Estimates for ideal, clean interfaces

Calculations on P6/mmm YSi2(10-10) on P63/mmc Ti(10-10) with ML-estimated r2SCAN+rVV10 yield a work of separation of 3.47 J/m².
With ML-estimated r2SCAN+rVV10, we obtain for hexagonal VB2(10-12)/tetragonal TaTe4(100) a work of separation of 1.73 J/m².